Estimated by a model fitted to DFT

ML-r2SCAN predicts that selenium interstitial migration in rutile germanium oxide (P4₂/mnm) (net charge +4) has a migration barrier of 1.9 eV. ML-predicted r2SCAN predicts that copper interstitial migration in anatase titania (I4₁/amd) (triply positive) has a migration barrier of 1.13 eV. ML-estimated r2SCAN predicts that indium interstitial migration in monoclinic hafnium dioxide (P2₁/c) (triply positive) has a migration barrier of 2.35 eV. ML-predicted r2SCAN predicts that zinc interstitial migration in zircon-type ZrSiO₄ (I4₁/amd) (net charge 0) has a migration barrier of 0.14 eV. estimated r2SCAN predicts that ruthenium interstitial migration in zinc-blende aluminum arsenide (F-43m) (singly positive) has a migration barrier of 0.82 eV. surrogate r2SCAN gives lanthanum interstitial migration in fluorite-type calcium fluoride (Fm-3m) (triply positive) a migration barrier of 3.09 eV. ML-estimated r2SCAN predicts that hafnium interstitial migration in cuprite dicopper oxide (Pn-3m) (singly positive) has a migration barrier of 0.64 eV. estimated HSE06 predicts that migration of the Si_{Se}–V_{Se} pair in zinc-blende ZnSe (F-43m) (doubly negative) has a migration barrier of 2.49 eV. ML-r2SCAN gives hafnium interstitial migration in diamond-cubic silicon (Fd-3m) (net charge +4) a migration barrier of 1.72 eV. ML-estimated r2SCAN predicts that migration of the C_{O}–V_{O} pair in wurtzite beryllia (P6₃mc) (doubly positive) has a migration barrier of 2.81 eV. ML-r2SCAN gives cobalt interstitial migration in 4H-silicon carbide (P6₃mc) (triply positive) a migration barrier of 3.01 eV. surrogate r2SCAN gives bromine interstitial migration in zinc-blende ZnTe (F-43m) (singly negative) a migration barrier of 0.97 eV. ML-predicted HSE06 predicts that phosphorus interstitial migration in θ-aluminium oxide (C2/m) (triply positive) has a migration barrier of 1.66 eV. ML-r2SCAN gives Si migration by the vacancy mechanism in TiN (Fm-3m) (rock-salt, on N's site, paired with a vacancy of N) a migration barrier of 3.79 eV. ML-estimated HSE06 gives arsenic interstitial migration in bulk 2H-tungsten diselenide (P6₃/mmc) (singly negative) a migration barrier of 1.12 eV. estimated r2SCAN predicts that nitrogen interstitial migration in bixbyite indium sesquioxide (Ia-3) (singly negative) has a migration barrier of 1.75 eV. surrogate HSE06 gives Mn migration by the interstitial mechanism in LiTaO3 (R3c) (rhombohedral, charge 0) a migration barrier of 1.17 eV. estimated r2SCAN predicts that K migration by the vacancy mechanism in Ga2O3 (C2/m) (β-phase, on Ga's site, paired with a vacancy of Ga, charge -5) has a migration barrier of 2.22 eV. surrogate r2SCAN predicts that nickel interstitial migration in diamond-cubic germanium (Fd-3m) (doubly positive) has a migration barrier of 0.46 eV. estimated HSE06 gives hydrogen interstitial migration in ordered zinc-blende In₀.₅Ga₀.₅As (P-4m2) (singly negative) a migration barrier of 0.76 eV. ML-HSE06 gives iodine interstitial migration in wurtzite aluminum nitride (P6₃mc) (singly positive) a migration barrier of 1.64 eV. surrogate HSE06 gives sodium interstitial migration in bixbyite yttrium(III) oxide (Ia-3) (singly positive) a migration barrier of 1.32 eV. ML-estimated HSE06 predicts that zirconium interstitial migration in tetragonal stannous oxide (P4/nmm) (doubly positive) has a migration barrier of 1.27 eV. ML-estimated r2SCAN predicts that manganese interstitial migration in wurtzite gallium(III) nitride (P6₃mc) (triply positive) has a migration barrier of 1.28 eV.